We used a machine-learned model to estimate what the named method would give for every value below; these are not calculations or measurements. Some random noise has been added.

The relaxed adhesion energy (work per area to split the interface, minimized over which surface keeps the impurity) for an overlayer of chromium(110) on tantalum nitride (001) (rock salt type) with 8.7 atoms/nm² of N at the buried interface (remark: this method has passed no lab check, and failed one on pairs that react), according to estimated r2SCAN+rVV10, is 3.15 J/m2.
Applied to O on Si's site next to interstitial Au in diamond cubic Si (Fd-3m), estimated HSE06 gives the binding energy (positive if they attract) (between neutral defects) as about 2.78 eV.
This section concerns diamond cubic silicon containing the Sc_i defect attached to a vacant site bordered by one Be in substitutional positions, whose trapping energy (energy released when the neutral cluster binds one more neutral interstitial) in estimated HSE06 is 4.2 eV.
Entry for C on In's site next to interstitial Ag in CuAu-I ordered InGaAs2 (P-4m2, an ordered alloy): estimated HSE06 binding energy Eb (neutral defects, energy cost of separating the pair) = about 0.6 eV.
We report the estimated r²SCAN dopant segregation energy for an interstitial Mn atom at the boundary between silicon(111) and a film of NbAu2 (remark: an idealized interface) as about -1.6 eV.
With estimated HSE06, the binding energy for neutral pair from neutral constituents (> 0 is attractive) for Bi on Ga's site next to interstitial Na in CuAu-I ordered InGaAs2 (P-4m2, an ordered alloy) is 1.0 eV.
Turning to a substitutional Cl impurity at the Te site adjacent to a Li interstitial defect in CdTe (cadmium telluride), the estimated HSE06 binding energy (positive if they attract) (between neutral defects) amounts to 0.5 eV.
In this work, the segregation energy (minimum dopant energy over interface sites minus its energy within the semiconductor) for a substitutional Te atom at the buried interface of Ti3Au-covered silicon(100) (remark: an idealized interface) at the estimated r²SCAN level is -2.12 eV.
Checked the estimated HSE06 complex binding energy for neutral defects (energy released on pairing) for Ru on Ge's site next to interstitial H in diamond-cubic Ge (Fd-3m) and got 1.4 eV.
The estimated r²SCAN number for the interfacial segregation energy of substitutional Be on the Si site sitting between the LaZn4 film and the silicon(100) surface (remark: an idealized interface) is -1.7 eV.
We report the estimated HSE06 binding energy (positive if they attract) (between neutral defects) for the P_Ge-Zn_Ge associate in α-germanium as 1.73 eV.
The entry for an interstitial Cl atom at an interface site in the molybdenum/silicon(110) stack (remark: an idealized interface) records the estimated r²SCAN segregation energy (minimum dopant energy over interface sites minus its energy within the semiconductor) as -1.5 eV.
